Estimated by a model fitted to DFT

3C-SiC (F4̄3m, no. 216), aluminum-phosphorus pair (Al_Si–P_C) by ML-estimated DFT-HSE06 → binding energy (positive if they attract) (Fermi level at the conduction band's bottom) 0.52 eV
monoclinic HfO₂ (P2₁/c, no. 14), lanthanum-fluorine pair (La_Hf–Fᵢ) by estimated DFT-HSE06 → binding energy (positive if they attract) (between neutral defects) 1.79 eV
monoclinic Ga₂O₃, hafnium-fluorine pair (Hf_Ga–Fᵢ) by estimated DFT-HSE06 → binding energy (positive if they attract) (between neutral defects) 3.81 eV
wurtzite AlN (P6₃mc, no. 186), lanthanum-manganese pair (La_Al–Mn_Al) by ML-predicted DFT-HSE06 → binding energy (positive if they attract) (Fermi level at the valence band's top) -0.21 eV
wurtzite BeO (P63mc), Se on O's site next to interstitial vanadium (V, which isn't a vacancy) by estimated DFT-HSE06 → binding energy (positive if they attract) (Se_O(0) + vanadium_i(-3) → Se_O–vanadium_i(-3)) 1.32 eV
wurtzite GaN (P6₃mc, no. 186), tin-nitrogen pair (Sn_Ga–Nᵢ) by ML-DFT-HSE06 → binding energy (positive if they attract) (Fermi level at mid-gap) -0.53 eV
zinc-blende GaAs (F4̄3m, no. 216), aluminum-chlorine pair (Al_Ga–Clᵢ) by ML-predicted DFT-HSE06 → binding energy (positive if they attract) (between neutral defects) 0.28 eV
diamond cubic Si (Fd-3m), Pt on Si's site next to interstitial Cl by ML-predicted DFT-HSE06 → binding energy (positive if they attract) (Fermi level at mid-gap) 0.96 eV